Machine-learning estimates, not calculations

ML-predicted DFT-HSE06 run on baddeleyite-type HfO2, Re-Sc pair (Re_{Hf}–Sc_{Hf}) finished: pairing energy (> 0 is attractive) for Fermi level at the host's own trapped hole's level = 0.14 eV
ML-DFT-HSE06 run on corundum (Al2O3), F-Na pair (F_{O}–Na_{i}) finished: pairing energy (> 0 is attractive) for (F_{O}-Na_{i})^{×} from F_{O}′ + Na_{i}^{•} = 1.42 eV
ML-predicted DFT-HSE06 run on AlN, Ga-Sn pair (Ga_{Al}–Sn_{Al}) finished: pairing energy (> 0 is attractive) for neutral pair from neutral constituents = 0.01 eV
ML-estimated DFT-HSE06 run on 3C-SiC, Cd-Sr pair (Cd_{Si}–Sr_{C}) finished: pairing energy (> 0 is attractive) for (Cd_{Si}-Sr_{C})^{•} from Cd_{Si}′ + Sr_{C}^{••} = 2.5 eV
ML-predicted DFT-HSE06 run on α-quartz SiO2 in P3221, As on Si's site next to Be on Si's site finished: pairing energy (> 0 is attractive) for (As_{Si}-Be_{Si})′′′ from As_{Si}′ + Be_{Si}′′ = -1.36 eV
estimated DFT-HSE06 run on GaN, Hf-F pair (Hf_{Ga}–F_{i}) finished: pairing energy (> 0 is attractive) for p-type limit, E_F = E_v = 0.01 eV
estimated DFT-HSE06 run on 2H-MoS2 in P63/mmc, no. 194, Mg-vacancy pair (Mg_{Mo}–V_{S}) finished: pairing energy (> 0 is attractive) for E_F = E_v + E_g/2 = 1.03 eV
ML-predicted DFT-HSE06 run on Ge, Fe-K pair (Fe_{i}–K_{i}) finished: pairing energy (> 0 is attractive) for (Fe_{i}-K_{i})^{••} from Fe_{i}^{•} + K_{i}^{•} = -0.08 eV